Values estimated by a neural network for known or invented materials.

With ML-r²SCAN, we obtain for the (11-20) surface of LiY2Al7C7 [R3m] a valence band maximum below the vacuum level of 4.01 eV.
With ML-r2SCAN with HSE06's shift, we obtain for amorphous Si68Hf13B11N8 oxide (remark: a learned potential made the glass; this method failed a lab check) a predicted optical band gap Eg from the Tauc plot of 6.17 eV.
Calculations on a H_i center in Zn2TiO4 [R-3] with an ML model of the study of a defect (r2SCAN, against HSE06's band edges, with one trapped carrier's self-interaction removed) (remark: further charges may be stable) yield a defect formation energy for a midgap Fermi level, minimized over the allowed atomic chemical potentials of 0.34 eV.
Calculations on P63/mmc Nd(0001) on Fm-3m SrS(100) with ML-r2SCAN+rVV10 with HSE06 band edges (remark: this method failed a lab check; 4f levels left out) yield a barrier height ΦBn of 0.22 eV.
Calculations on Mn3TlBi2F15 [Pm-3m] with ML-HSE06 yield a predicted bandgap of 3.99 eV.
With ML-r²SCAN, we obtain for Y5Co2Ir [I4/mcm] a rigidity modulus of 19.4 GPa.
Calculations on a V3Sb (110)/ZnCr2O4 (110) stack with ML-r2SCAN+rVV10 (remark: this method failed a lab check) yield a separation work of 4.06 J/m2.
With ML-r2SCANh, we obtain for HTiOF3 [Ama2] an electronic dielectric constant of 2.54.